| crystal | symmetry | theory | electron effective mass m* [m0] |
|---|---|---|---|
| LiHg2GaS4 | P4122 | ML-HSE06 with spin-orbit coupling where it matters, over all directions | 0.22 |
| Cs2PdI2Cl2 | Cmmm | ML-r2SCAN+rVV10 | 0.9 |
| CsRbHfO₃ | C2/c | ML-DFT (r2SCAN) | 0.5 |
| SbO₂ | P-1 | ML-r2SCAN+rVV10 | 0.8 |
| CsLaW₂O₈ | C2/c | ML-HSE06 with spin-orbit coupling where it matters, over all directions | 3 |
| Ca₂Al₆As₅P₅ | C222₁ | ML-DFT (r2SCAN) | 0.4 |
| Mn₃VI₈ | R-3m | ML-r2SCAN+U+rVV10 | 1.5 |
| Li₃CeNp₂S₆ | C2/m | ML-DFT (r2SCAN) | 0.5 |
| Hg₂S₂O₇ | P2 | ML-DFT (r2SCAN) | 0.9 |
| SnCl₄ | P2₁/c | ML-r2SCAN+rVV10 | 0.8 |
| Li₂I₄O₁₁ | Fd-3m | ML-DFT (r2SCAN) | 1.7 |
| Ca₂InAl₃O₈ | Pn-3m | ML-DFT (r2SCAN) | 0.4 |
| C₈H₈P₄S | P-1 | ML-r2SCAN+rVV10 | 3 |
| KCd6ScTe8 | C2/m | ML-r2SCAN+rVV10 | 0.7 |
| Rb₂RuBr₆ | Fm-3m | ML-r2SCAN+rVV10 | 4 |
| Mg₂CuO₃ | Cmc2₁ | ML-DFT (r2SCAN) | 6 |